Machine-learning estimates, not calculations

A Mg atom occupying a Mo lattice site neighboring a Zn atom occupying a Mo lattice site in molybdenite (molybdenum disulphide) [P63/mmc] was studied in estimated HSE06, where its binding energy (positive if they attract) (Mg_Mo(0) + Zn_Mo(0) → Mg_Mo–Zn_Mo(0)) equals 1.18 eV.
A Ga atom occupying a Si lattice site neighboring a Na atom occupying a C lattice site in 4H-silicon carbide was studied in ML-estimated HSE06 (remark: shallow levels aren't counted), where its transition level above valence band (0/-1) equals 1.82 eV.
Within surrogate HSE06, an interstitial C atom neighboring an interstitial Mn atom in rutile germania [P42/mnm] is found to have a binding energy (positive if they attract) (between neutral defects) of 1.79 eV.
Within ML-estimated HSE06, the As vacancy neighboring an interstitial Fe atom in gallium(III) arsenide (GaAs) is found to have a binding energy (positive if they attract) (v_As(-1) + Fe_i(0) → v_As–Fe_i(-1)) of 1.22 eV.
An interstitial F atom neighboring an interstitial Ni atom in beta-gallium(III) oxide [C2/m] was studied in surrogate HSE06, where its binding energy (positive if they attract) (Fermi level at mid-gap) equals 1.17 eV.
Within ML-estimated HSE06, a Sc atom occupying a Hf lattice site neighboring an interstitial F atom in hafnia (HfO2) [Pca21] is found to have a binding energy (positive if they attract) (Sc_Hf(-1) + F_i(0) → Sc_Hf–F_i(-1)) of 0.24 eV.
Within surrogate HSE06, a C atom occupying a Zn lattice site neighboring an In atom occupying a Zn lattice site in zinc(II) selenide (ZnSe) (remark: shallow levels aren't counted) is found to have a transition level above valence band (+3/+1) of 0.9 eV.
Within surrogate HSE06, a Br atom occupying a N lattice site neighboring an I atom occupying a N lattice site in aluminum nitride (AlN) is found to have a binding energy (positive if they attract) (Br_N(0) + I_N(0) → Br_N–I_N(0)) of 0.35 eV.
A Li atom occupying an Al lattice site neighboring a Sr atom occupying a La lattice site in rhombohedral perovskite LAO was studied in ML-estimated HSE06, where its binding energy (positive if they attract) (Li_Al(+2) + Sr_La(-1) → Li_Al–Sr_La(+1)) equals 0.55 eV.
Within surrogate r²SCAN, interstitial Ge diffusion in orthorhombic yttrium trifluoride (neutral charge state) is found to have a migration barrier of 0.75 eV.
A Cl atom occupying an O lattice site neighboring a Ta atom occupying an Al lattice site in corundum (aluminum oxide) was studied in ML-estimated HSE06, where its binding energy (positive if they attract) (Cl_O(+1) + Ta_Al(-1) → Cl_O–Ta_Al(0)) equals 1.17 eV.
Ni on In's site next to P on In's site in zinc-blende InP [F-43m] was studied in ML-HSE06, where its binding energy (positive if they attract) (Fermi level at mid-gap) equals 0.57 eV.
A Ca atom occupying a Sn lattice site neighboring an interstitial Na atom in rutile stannic oxide [P42/mnm] was studied in estimated HSE06 (remark: shallow levels aren't counted), where its transition level above valence band (+1/0) equals 0.56 eV.
A N atom occupying a F lattice site neighboring a Sn atom occupying a Ca lattice site in calcium fluoride (CaF2) [Fm-3m] was studied in estimated HSE06 (remark: shallow levels aren't counted), where its transition level above valence band (+3/+2) equals 1.82 eV.
Interstitial Cl diffusion in diamond-cubic carbon (neutral charge state) was studied in surrogate HSE06, where its migration barrier equals 1.94 eV.
An interstitial Li atom neighboring an interstitial Mn atom in germanium (Ge) was studied in estimated HSE06, where its binding energy (positive if they attract) (between neutral defects) equals 0.38 eV.
Within ML-HSE06, Cr on Ge's site next to interstitial F in zinc-blende SiGe [F-43m] (an ordered alloy) (remark: shallow levels aren't counted) is found to have a transition level above valence band (+1/-1) of 0.51 eV.
Within estimated HSE06, a Ga atom occupying a Si lattice site neighboring an interstitial Mn atom in β-silicon nitride is found to have a binding energy (positive if they attract) (Ga_Si(-1) + Mn_i(+2) → Ga_Si–Mn_i(+1)) of 1.63 eV.
Within surrogate HSE06, a Sr atom occupying a Be lattice site neighboring the Be vacancy in bromellite (beryllia) (remark: shallow levels aren't counted) is found to have a transition level above valence band (+1/0) of 1.29 eV.
A Ga atom occupying an O lattice site neighboring an interstitial Cu atom in α-quartz silicon dioxide was studied in ML-predicted HSE06, where its binding energy (positive if they attract) (Ga_O(+3) + Cu_i(+2) → Ga_O–Cu_i(+5)) equals -2.23 eV.
A B atom occupying a W lattice site neighboring a C atom occupying a S lattice site in 2H-tungsten disulphide was studied in ML-estimated HSE06 (remark: shallow levels aren't counted), where its transition level below conduction band (-2/-3) equals 0.31 eV.
A Ni atom occupying a Cu lattice site neighboring a W atom occupying a Cu lattice site in copper(I) oxide (Cu2O) [Pn-3m] was studied in estimated HSE06, where its binding energy (positive if they attract) (Ni_Cu(-1) + W_Cu(0) → Ni_Cu–W_Cu(-1)) equals 0.17 eV.
Within estimated HSE06, a Ge atom occupying a B lattice site neighboring a Zr atom occupying a B lattice site in h-boron nitride [P63/mmc] is found to have a binding energy (positive if they attract) (Ge_B(-1) + Zr_B(-1) → Ge_B–Zr_B(-2)) of 0.46 eV.
Within surrogate HSE06, Ca on Zn's site next to Sn on Zn's site in zinc-blende ZnS [F-43m] (remark: shallow levels aren't counted) is found to have a transition level above valence band (+2/0) of 1.95 eV.